Estimates, from a fitted model

Columns: ML-estimated Young's modulus E [GPa]; ML-estimated highest phonon frequency [cm⁻¹]
titanium niobium oxide Ti2Nb2O9 | 180 910
Nb0.79Mn2.21 | 210 290
Fe3.54Ge0.46N0.95 | 200 630
manganese chromium silicide Mn0.2Cr1.8Si20.2 | 190 470
intermetallic Mn3Ru | 200 260
intermetallic Zn3Bi2 | 40 180
strontium samarium bismuth oxide Sr2Sm6Bi4O17 | 110 630
tantalum manganese carbide Ta0.95Mn0.05C0.99 | 490 630
niobium copper nitride Nb2CuN | 220 620
Ti2V8AsC9 | 380 760
HfGe0.097C0.873 | 390 640
titanium zirconium nitride Ti0.2Zr0.8N0.935 | 390 550
chromium aluminum nitride Cr2AlN | 250 580
strontium gadolinium yttrium oxide SrGd2Y2O7 | 170 650
niobium nitride Nb3N4 | 420 680
Cr2MnC | 310 610
NaSi2RhO6 | 170 1000
ordered Ta0.8Nb0.2C | 506 640
LiN7Ge8 | 160 760
Cu1.824Rb1.216Ga0.88S0.08 | 34 270
Ga2Si2O7 (space group No. 12) | 210 1200
intermetallic Cu0.7Mn0.3 | 130 260
V0.99TeMo0.01 | 90 240
sodium carbide NaC10 (space group No. 204) | 190 1600
strontium samarium copper telluride Sr2SmCu3Te7 | 51 180
Ti0.86W0.14C | 490 720
Ge2Co7 | 180 280
intermetallic Cu0.45Au0.55 | 90 190
Ta0.95N0.05C0.99 | 521 640
Ta2Ir4Cl10O | 32 660
Ti0.38Ta0.53V0.09N0.15C0.85 | 460 800
titanium tungsten carbide Ti0.74W0.26C | 512 710